# A fitted model's guesses for possibly hypothetical materials (not calculations)

ML-r²SCAN run on Pd2NiCr (I4/mmm, #139) finished: Im ε_inter at ħω = 0.5 eV = 99
ML-r²SCAN run on Ga2Cu9Rh (P4mm) finished: Im ε_inter at ħω = 0.5 eV = 107
ML-r²SCAN run on Rh3RuIr6Al6La3 (I4/mmm, #139) finished: Im ε_inter at ħω = 0.5 eV = 62
ML-r²SCAN run on ordered SrGa1.5Al0.5 (Fmmm, #69) finished: Im ε_inter at ħω = 0.5 eV = 23.2
ML-r²SCAN run on SnMg4Ba2Si3 (P4mm, #99) finished: Im ε_inter at ħω = 0.5 eV = 6.6
ML-r²SCAN run on Mg3GeP2 (Immm, #71) finished: Im ε_inter at ħω = 0.5 eV = 2.27
ML-r²SCAN run on Ni4As2P9Ir (P-43m, #215) finished: Im ε_inter at ħω = 0.5 eV = 30.5
ML-r²SCAN run on Zr5Sc8YKCsN16 (P2/m, #10) finished: Im ε_inter at ħω = 0.5 eV = 2.14
ML-r²SCAN run on IrNiHf (P4/nmm, #129) finished: Im ε_inter at ħω = 0.5 eV = 36.9
ML-r²SCAN run on Ni4Zn4Sc3 (Immm, #71) finished: Im ε_inter at ħω = 0.5 eV = 98
ML-r²SCAN run on Zn3AgLa2 (Fmmm, #69) finished: Im ε_inter at ħω = 0.5 eV = 87
ML-r²SCAN run on Al2HgY2 (P4/mbm, #127) finished: Im ε_inter at ħω = 0.5 eV = 38.2
ML-r²SCAN run on PV2W3 (P4/mmm, #123) finished: Im ε_inter at ħω = 0.5 eV = 77
ML-r²SCAN run on HfTiAl6Ni8 (I4/mmm) finished: Im ε_inter at ħω = 0.5 eV = 62
ML-r²SCAN run on Pt3MoGe2 (Pmc21, #26) finished: Im ε_inter at ħω = 0.5 eV = 47
ML-r²SCAN run on Ag3Ga3Sc3Zr2Hf3 (Immm, #71) finished: Im ε_inter at ħω = 0.5 eV = 62
ML-r²SCAN run on Ag4GaAl2MgHf (P1, #1) finished: Im ε_inter at ħω = 0.5 eV = 46
ML-r²SCAN run on NiAg3 (C2/m) finished: Im ε_inter at ħω = 0.5 eV = 57
ML-r²SCAN run on La3Al6Ga2AgAu6 (P-3m1) finished: Im ε_inter at ħω = 0.5 eV = 71
ML-r²SCAN run on Mg2PtIn (I212121, #24) finished: Im ε_inter at ħω = 0.5 eV = 67
ML-r²SCAN run on Cu3Ru (P63/mmc, #194) finished: Im ε_inter at ħω = 0.5 eV = 78
ML-r²SCAN run on Pd3LaO2 (P6/mmm, #191) finished: Im ε_inter at ħω = 0.5 eV = 18.7
ML-r²SCAN run on IrYGe2Si (I4mm, #107) finished: Im ε_inter at ħω = 0.5 eV = 24.8
ML-r²SCAN run on Au11La3 (Immm, #71) finished: Im ε_inter at ħω = 0.5 eV = 87
ML-r²SCAN run on AgCaBa2 (P4mm, #99) finished: Im ε_inter at ħω = 0.5 eV = 49
ML-r²SCAN run on Sn2Fe2AlY (P3m1, #156) finished: Im ε_inter at ħω = 0.5 eV = 41.4
ML-r²SCAN run on Ir5Zn2GeAs2 (P4/mbm, #127) finished: Im ε_inter at ħω = 0.5 eV = 48
ML-r²SCAN run on Hf5ZrIn6 (Cmmm) finished: Im ε_inter at ħω = 0.5 eV = 28.0
ML-r²SCAN run on RuNiHfSc (F-43m, #216) finished: Im ε_inter at ħω = 0.5 eV = 62
ML-r²SCAN run on Zn6NiMg (R-3m, #166) finished: Im ε_inter at ħω = 0.5 eV = 57
ML-r²SCAN run on NbNi18B9Ru3 (Cmm2) finished: Im ε_inter at ħω = 0.5 eV = 100
ML-r²SCAN run on GaHfN (P4/nmm, #129) finished: Im ε_inter at ħω = 0.5 eV = 17.1